Estimates only: a machine-learned model predicted what each named method would give, and no value below is a calculation or measurement. Some random noise has been added.

Property: relaxed work of separation (impurity left on the energetically preferred surface); system: Al(111) in contact with V-terminated VB2(0001) across an interface containing an amount of manganese equivalent to 1/4 ML (remark: not checked against measurements); ML-predicted r2SCAN value: about 3.98 J m-2.
Turning to Ru(0001) in contact with YVO4(100) across an interface containing fluorine at 13.5 atoms per nm² (remark: not checked against measurements), the ML-predicted r2SCAN separation energy per unit area (after relaxation, impurity kept on the side that minimizes the energy) amounts to about 0.0 J m-2.
For the relaxed interfacial work of separation for TiN(001) covered first with boron at 12.4 atoms per nm² and then with Ni(001) (remark: not checked against measurements), the ML-predicted r2SCAN value is about 2.0 J m-2.
The relaxed work of separation for HfC(001) covered first with 3.4 atoms/nm² of boron and then with In(101) (remark: this method has passed no lab check, and failed one on pairs that react), according to ML-predicted r2SCAN+rVV10, is about 1.95 J m-2.
Density functional theory with ML-predicted r2SCAN+rVV10 puts the relaxed work of separation (impurity left on the energetically preferred surface) for TaN-terminated Ta2N(-12-11) covered first with 3.9 atoms/nm² of oxygen and then with Li(110) (remark: this method has passed no lab check, and failed one on pairs that react) at about 2.24 J m-2.
